# ML estimates

At the ML-DFT (r2SCAN) level, Cd3Ca on top of a-HfO2 (remark: a learned potential made the glass; this method failed a lab check) shows an EWF of 3.34 eV.
According to ML-DFT (r2SCAN), AuLu on top of a-HfO2 (remark: a learned potential made the glass; this method failed a lab check) has an EWF of 3.38 eV.